Estimated by a model fitted to DFT

Pm-3m MgAg (110) deposited on Fm-3m Co<sub>2</sub>MnSn (100) was studied in ML-estimated r²SCAN+rVV10, where its work of separation equals 2.8 J/m².

rubidium hexachloroplatinate (110)/aluminum arsenide (110) was studied in ML-estimated r²SCAN+rVV10, where its work of separation equals 0.4 J/m².

P6<sub>3</sub>/mmc MnTe (10-10) deposited on R-3m TlBiTe<sub>2</sub> (0001) was studied in ML-estimated r²SCAN+rVV10, where its work of separation equals 0.3 J/m².

Within ML-estimated r²SCAN+rVV10, Pnnm Bi2O2S(110) on I4/mmm Tb2O2Te(101) is found to have a work of separation of 1.4 J/m².

P-62m Pd<sub>2</sub>Ge (10-10) deposited on I4/mmm In (110) was studied in ML-estimated r²SCAN+rVV10, where its work of separation equals 2.4 J/m².

Within ML-estimated r²SCAN+rVV10, P213 CoSi(110) on I4/mmm MoSi2(101) is found to have a work of separation of 3.5 J/m².

Pnma LaLuO3(100) on R-3 CaSnO3(10-14) was studied in ML-estimated r²SCAN+rVV10, where its work of separation equals 2.1 J/m².

Within ML-estimated r²SCAN+rVV10, Fd-3m Si(111) on F-43m GaAs(111)A is found to have a work of separation of 1.8 J/m².

Within ML-estimated r²SCAN+rVV10, Im-3m Na (100) deposited on P2<sub>1</sub>/c As<sub>2</sub>S<sub>3</sub> (010) (remark: this method failed a lab check: work of separation) is found to have a work of separation of 1.3 J/m².

Within ML-estimated r²SCAN+rVV10, R-3m CdCl2(0001) on Fm-3m Li2O(111) is found to have a work of separation of 0.2 J/m².

P6<sub>3</sub>/mmc NiAs (10-11) deposited on P6<sub>3</sub>/mmc Mg (0001) was studied in ML-estimated r²SCAN+rVV10, where its work of separation equals 2 J/m².

Fd-3m NdPt<sub>2</sub> (110) deposited on P2<sub>1</sub>/c SrNb<sub>2</sub>O<sub>6</sub> (010) was studied in ML-estimated r²SCAN+rVV10 (remark: this method failed a lab check: work of separation), where its work of separation equals 1.6 J/m².